Predictions of a model fitted to DFT for materials that may not exist (not simulated directly).

Task: estimate the ML-r2SCAN result for Yb2AlSi in Amm2.
Answer: dip reflectance 40 %

Q: What does ML-r2SCAN+rVV10 give for KYZn2Sb4 in I-42d?
A: The dip reflectance is 31 %.

Task: estimate the ML-r2SCAN result for La4IrZn in P21/m.
Answer: dip reflectance 46 %

Task: estimate the ML-r2SCAN result for TbZr2In in Cmcm.
Answer: dip reflectance 46 %

Task: estimate the ML-r2SCAN result for YAlCr5Rh in P4/nmm.
Answer: dip reflectance 48 %

Q: What does ML-r2SCAN+rVV10 give for Mg2SnS in P4/mmm?
A: The dip reflectance is 32 %.

Q: What does ML-r2SCAN+rVV10 give for Ta4VSiNi2Te4 in P4/mmm?
A: The dip reflectance is 40 %.

Q: What does ML-r2SCAN give for Y4MgNi2Ge in R-3m?
A: The dip reflectance is 42 %.

Q: What does ML-r2SCAN give for CuPd2Zn in I4/mmm?
A: The dip reflectance is 51 %.

Q: What does ML-r2SCAN+rVV10 give for Ba2Sc2Sb2P in I4/mmm?
A: The dip reflectance is 35 %.

Task: estimate the ML-r2SCAN result for In4Ge5Si2 in Pmmn.
Answer: dip reflectance 50 %

Q: What does ML-r2SCAN give for SrSc4Te6 in Cmcm?
A: The dip reflectance is 24 %.